Calculated results with some random noise added

hexagonal gallium(III) nitride, defect pair of a Li-on-Ga substitution and an As-on-N substitution
functional: approximate hybrid DFT (HSE06)
remark: As_N–Li_Ga can rearrange into a lower defect
binding energy (positive if they attract) (between neutral defects): 2.28 eV

HZO [Pc, monoclinic], defect pair of a W-on-Hf substitution and a Sc-on-Hf substitution, alloy in an ordered configuration
functional: approximate hybrid DFT (HSE06)
transition level above valence band (+1/0): 3.82 eV

c-silicon, defect pair of a substitutional Se impurity and a substitutional Se impurity
functional: approximate hybrid DFT (HSE06)
binding energy (positive if they attract) (Fermi level at the valence band's top): 0.58 eV

monoclinic HfO2 [P21/c], Al on Hf's site next to La on Hf's site
functional: approximate hybrid DFT (HSE06)
remark: the host may rearrange around Al_Hf–La_Hf(+1); a lower state of Al_Hf–La_Hf(+1) may be missing; the host may rearrange around Al_Hf–La_Hf(0)
transition level above valence band (+1/0): 0.83 eV

alpha-quartz silicon dioxide [P3221, trigonal], defect pair of interstitial O and a Hf-on-Si substitution
functional: approximate hybrid DFT (HSE06)
remark: Hf_Si–O_i(+1) is lower with its parts further apart
transition level above valence band (+2/+1): 1.03 eV

cubic yttria [Ia-3, cubic], defect pair of an O-site vacancy and an O-site vacancy
functional: approximate hybrid DFT (HSE06)
transition level above valence band (+4/+3): 2.36 eV